Estimated by a model fitted to DFT

1. monoclinic HfO2, Ag on Hf's site next to interstitial Be: estimated HSE06 (remark: shallow levels aren't counted) transition level above valence band (0/-1) 1.43 eV
2. 3C-SiC (space group F-43m), Ni interstitial beside B on the Si site: ML-predicted HSE06 (remark: shallow levels aren't counted) transition level above valence band (0/-1) 1.79 eV